- rhombohedral potassium cadmium zirconium sulfide (K2CdZr3S8) [R3m]: ML-r2SCAN with spin–orbit coupling valence spin splitting 0.04 meV
- hexagonal Fe3 O19 Sb7 [P6_3/m]: ML-r2SCAN with spin–orbit coupling valence spin splitting 0.00 meV
- rhombohedral rubidium gold sulfide (Rb3AuS2) [R-3c]: ML-r2SCAN with spin–orbit coupling valence spin splitting 0.00 meV
- Mg2ScPN4 [Pmn21]: ML-r2SCAN with spin–orbit coupling valence spin splitting 0.04 meV
- triclinic B4 Cs1 H16 Y1 [P-1]: ML-r2SCAN with spin–orbit coupling valence spin splitting 0.00 meV
- orthorhombic intermetallic K3InBi2 [Ibam]: ML-r2SCAN with spin–orbit coupling valence spin splitting 0.00 meV
- monoclinic K1 O6 Ti2 Y1 [C2/c]: ML-r2SCAN with spin–orbit coupling valence spin splitting 0.00 meV
- orthorhombic MgGa2Se4 (magnesium gallium selenide) [Pnnm]: ML-r2SCAN with spin–orbit coupling valence spin splitting 0.00 meV
- BaTiO(TeO3)2 [Ama2]: ML-r2SCAN with spin–orbit coupling valence spin splitting 0.06 meV
- K2Rb2TiSnB4O12 [P-1]: ML-r2SCAN with spin–orbit coupling valence spin splitting 0.00 meV
- orthorhombic Ge1 Pd1 Se1 [Pca2_1]: ML-r2SCAN with spin–orbit coupling valence spin splitting 45.26 meV
- rhombohedral thallium zinc aluminum oxide (TlZn3AlO6) [R3m]: ML-r2SCAN with spin–orbit coupling valence spin splitting 0.02 meV
- triclinic ordered Cs0.875Rb0.125NaTe [P-1]: ML-r2SCAN with spin–orbit coupling valence spin splitting 0.00 meV
- monoclinic C4H15ClO12Si5 [P2_1]: ML-r2SCAN with spin–orbit coupling valence spin splitting 0.08 meV
- monoclinic Mg1 Na4 O6 Te1 [C2]: ML-r2SCAN with spin–orbit coupling valence spin splitting 4.83 meV
- trigonal B1 Cs2 Se2 Si1 Te2 [P-3]: ML-r2SCAN with spin–orbit coupling valence spin splitting 0.00 meV
- orthorhombic francium lead iodide (FrPbI3) [Pnma]: ML-r2SCAN with spin–orbit coupling valence spin splitting 0.00 meV
- Cu2Sn3At4Br4 [C2/m]: ML-r2SCAN with spin–orbit coupling valence spin splitting 0.00 meV
- rhombohedral Ca1 O12 Se3 Sn1 [R3c]: ML-r2SCAN with spin–orbit coupling valence spin splitting 0.00 meV
- Rb4Cu6Sn5Hg5Se5S15 [Amm2]: ML-r2SCAN with spin–orbit coupling valence spin splitting 0.14 meV
- orthorhombic strontium aluminum arsenide (Sr3AlAs3) [Cmce]: ML-r2SCAN with spin–orbit coupling valence spin splitting 0.00 meV
- rhombohedral O6 Se1 Zn3 [R-3]: ML-r2SCAN with spin–orbit coupling valence spin splitting 0.00 meV
- monoclinic ordered Na2.5Li0.5SrBr5 [C2/m]: ML-r2SCAN with spin–orbit coupling valence spin splitting 0.00 meV
- monoclinic rubidium yttrium lanthanum sulfide (Rb3YLa2S6) [C2/m]: ML-r2SCAN with spin–orbit coupling valence spin splitting 0.00 meV
- CsKNa2Se2 [P4mm]: ML-r2SCAN with spin–orbit coupling valence spin splitting 0.00 meV
- orthorhombic NaBH4 (sodium borohydride) [Pnma]: ML-r2SCAN with spin–orbit coupling valence spin splitting 0.00 meV
- Rb3(B12H12)At [R-3m]: ML-r2SCAN with spin–orbit coupling valence spin splitting 0.00 meV
- orthorhombic potassium strontium fluoride (KSrF3) [Pnma]: ML-r2SCAN with spin–orbit coupling valence spin splitting 0.00 meV
- triclinic Ge1 In1 Mg2 S4 [P1]: ML-r2SCAN with spin–orbit coupling valence spin splitting 7.51 meV
- PbZnP2O7 [C2]: ML-r2SCAN with spin–orbit coupling valence spin splitting 0.17 meV
- rhombohedral O1 Ra2 Se1 [R-3m]: ML-r2SCAN with spin–orbit coupling valence spin splitting 0.00 meV
- C10H11Ta3O3 [Iba2]: ML-r2SCAN with spin–orbit coupling valence spin splitting 3.62 meV